TiZn2 on Ge(110) was studied in ML-r2SCAN with HSE06 band edges (remark: this method failed a lab check), where its n-type Schottky barrier equals 0.5 eV.
Within ML-HSE06 + spin-orbit coupling, the junction between Hg0.0625Cd0.1875Mg0.75Se and In0.375Al0.625As, (001) orientation, at the in-plane lattice constant of InP (remark: this method failed a lab check) is found to have a barrier height for holes going from Hg0.0625Cd0.1875Mg0.75Se to In0.375Al0.625As of -1.2 eV.
Within ML-r2SCAN with HSE06 band edges, YCu2 on AlN(10-10) (remark: this method failed a lab check) is found to have an n-type Schottky barrier of 2.7 eV.
ZnC4Y2S4O8F12 in P21/c, no. 14 was studied in ML-r2SCAN+rVV10 (remark: without LO-TO splitting), where its maximum zone-center phonon frequency (no LO-TO splitting) equals 1614 1/cm.